Crystal & Symmetry & System & Functional & Remark & Result \\
\hline
Cu$_{2}$AgSn$_{4}$ & R$\bar{3}$m, rhombohedral & - & ML-DFT-r2SCAN & - & Im(ε) at 633 nm 24.1 \\
Na$_{3}$InCu$_{4}$Se$_{2}$O$_{3}$ & Pc, monoclinic & H at an interstitial site (H$_{\mathrm{i}}$), under the most favorable growth conditions for the defect & ML-r2SCAN with HSE06 band edges & further charges may be stable & defect formation energy at the valence band maximum (q = +1) 0.70 eV \\